Compound & Functional & Remark & Electron Schottky barrier [eV] \\
\hline
cubic ZrC (100)/rhombohedral SbI3 (01-12) & ML-r2SCAN+rVV10 with HSE06 band edges & this method failed a lab check & 0.59 \\